Calculated results with some random noise added

* AlN (space group P63mc), Sn_Al-V_Al pair [-2], wurtzite: approximate HSE06 migration barrier (within the (0 0 1) plane) 2.82 eV
* Ru (space group P63/mmc), Co on Ru moving with a neighbouring V_Ru, hcp: approximate r2SCAN migration barrier (in all three dimensions) 1.63 eV
* zinc-blende GaP, Be_Ga–V_Ga pair, q = -4: approximate r2SCAN (remark: The guest and the vacancy have formal charges of one sign, so they may repel, and be kept together only by the definition) energy barrier for diffusion (excluding formation) (in all three dimensions) 2.05 eV
* Y2O3 (space group Ia-3), Pt_int(+2), bixbyite: approximate r2SCAN long-range migration barrier (in all three dimensions) 0.99 eV